Estimated by a model fitted to DFT

Compound & Theory & Remark & Work of separation per unit area [J/m2] \\
\hline
orthorhombic Zr$_{2}$Se(010)/trigonal PtSe$_{2}$(0001) interface & ML-estimated r²SCAN+rVV10 & - & 2.3 \\
I4/mmm In(110) on R-3m Ba2NF(0001) & ML-estimated r²SCAN+rVV10 & this method failed a lab check: work of separation & 0.58 \\
cubic VN(100)/orthorhombic LaOS(110) interface & ML-estimated r²SCAN+rVV10 & this method failed a lab check: work of separation & 0.83 \\
cubic AuZn(110)/cubic GaSb(110) interface & ML-estimated r²SCAN+rVV10 & this method failed a lab check: work of separation & 1.06 \\
Fm-3m Pt(111) on Pm-3m ZrIr3(111) & ML-estimated r²SCAN+rVV10 & - & 5.21 \\
rhombohedral Pt$_{2}$Te$_{3}$(0001)/rhombohedral PtTe(0001) interface & ML-estimated r²SCAN+rVV10 & - & 0.59 \\
Pm-3m Fe4N(110) on Pnnm PtO2(100) & ML-estimated r²SCAN+rVV10 & this method failed a lab check: work of separation & 4.1 \\
rhombohedral Fe$_{2}$O$_{3}$(0001)/rhombohedral TeO$_{3}$(0001) interface & ML-estimated r²SCAN+rVV10 & - & 2.14 \\
hexagonal SrPd$_{5}$(11$\bar{2}$1)/hexagonal GaN(10$\bar{1}$0) interface & ML-estimated r²SCAN+rVV10 & this method failed a lab check: work of separation & 2.29 \\
orthorhombic YGe(010)/hexagonal ZrNi$_{3}$(10$\bar{1}$0) interface & ML-estimated r²SCAN+rVV10 & - & 3.24 \\
orthorhombic LaOS(111)/cubic PbF$_{2}$(111) interface & ML-estimated r²SCAN+rVV10 & - & 0.66 \\
C2/m CuAl(001) on Pbcn Rh2S3(100) & ML-estimated r²SCAN+rVV10 & this method failed a lab check: work of separation & 1.96 \\
Fm-3m Rh2P(111) on F-43m ZnS(111)A & ML-estimated r²SCAN+rVV10 & this method failed a lab check: work of separation & 1.46 \\
tetragonal MoO$_{2}$(100)/rhombohedral MgAl$_{2}$Se$_{4}$(0001) interface & ML-estimated r²SCAN+rVV10 & this method failed a lab check: work of separation & 0.23 \\
hexagonal Ti(10$\bar{1}$0)/orthorhombic Sr$_{2}$GeSe$_{4}$(100) interface & ML-estimated r²SCAN+rVV10 & this method failed a lab check: work of separation & 2.37 \\
tetragonal Pa(101)/hexagonal YCu$_{5}$(11$\bar{2}$1) interface & ML-estimated r²SCAN+rVV10 & - & 3.5 \\